Predictions of a model fitted to DFT.

With ML-r2SCAN, we obtain for Ca₃LaSiF₁₃ (P2₁2₁2₁, orthorhombic) (evaluated at temperature T = 300 K) a four phonon percent of heat carrying phonons scattering of 15.4. Calculations on MgGaO2 (Cmmm) (at 300 K) with ML-r2SCAN yield a four phonon percent of heat carrying phonons scattering of 9.0. With ML-r2SCAN+rVV10, we obtain for SrZn15S16 (P21) (at 300 K) a four phonon percent of heat carrying phonons scattering of 13.8. Calculations on BaLaCuGaO₅ (Cm, monoclinic) (evaluated at temperature T = 300 K) with ML-r2SCAN yield a four phonon percent of heat carrying phonons scattering of 9.2. With ML-r2SCAN, we obtain for Ac₂O₃ (P2₁/c, monoclinic) (evaluated at temperature T = 300 K) a four phonon percent of heat carrying phonons scattering of 11.8. With ML-r2SCAN+rVV10, we obtain for K₂La₂PaSe₆ (C2/m, monoclinic) (evaluated at temperature T = 300 K) a four phonon percent of heat carrying phonons scattering of 8.0. With ML-r2SCAN+rVV10, we obtain for CsTbCS₄ (P1, triclinic) (evaluated at temperature T = 300 K) a four phonon percent of heat carrying phonons scattering of 13.3. With ML-r2SCAN+U, we obtain for CaFe₂Se₄ (Pnma, orthorhombic) (evaluated at temperature T = 300 K) a four phonon percent of heat carrying phonons scattering of 7.8. Calculations on Zn₃Al₂Cr₁₂Se₂₄ (I-4m2, tetragonal) (evaluated at temperature T = 300 K) with ML-r2SCAN+rVV10 yield a four phonon percent of heat carrying phonons scattering of 3.96. With ML-r2SCAN+U, we obtain for Mn3WO6 (R3) (at 300 K) a four phonon percent of heat carrying phonons scattering of 8.3. With ML-r2SCAN+U, we obtain for GaO(OH) (Pmn21) (at 300 K) a four phonon percent of heat carrying phonons scattering of 5.05. Calculations on La10Tb2Nd3I5O20 (R3m) (at 300 K) with ML-r2SCAN yield a four phonon percent of heat carrying phonons scattering of 7.3. Calculations on KBaVO₄ (P2₁2₁2₁, orthorhombic) (evaluated at temperature T = 300 K) with ML-r2SCAN yield a four phonon percent of heat carrying phonons scattering of 17.6. Calculations on SbGaP₂ (Cm, monoclinic) (evaluated at temperature T = 300 K) with ML-r2SCAN+rVV10 yield a four phonon percent of heat carrying phonons scattering of 8.0. Calculations on ZnHg₂Se₃ (Cc, monoclinic) (evaluated at temperature T = 300 K) with ML-r2SCAN yield a four phonon percent of heat carrying phonons scattering of 36.8. With ML-r2SCAN, we obtain for Sr₂CrO₃ (P-1, triclinic) (evaluated at temperature T = 300 K) a four phonon percent of heat carrying phonons scattering of 6.3.